Surrogate-model predictions

| Crystal | Space group | Case | Method | Remark | Result |
|---|---|---|---|---|---|
| germanium | - | (Cu_Ge + Crᵢ) complex | ML-estimated hybrid DFT (HSE06) | shallow levels aren't counted | (-/0) defect level below the bottom of the conduction band 0.46 eV |
| 2H-tungsten disulfide | #194 | (Zn_W + Fᵢ) complex | surrogate hybrid DFT (HSE06) | - | association energy for Zn_W (q = -1) + Fᵢ (q = -1) ⇌ (Zn_W–Fᵢ) (q = -2) (positive means attraction) -0.11 eV |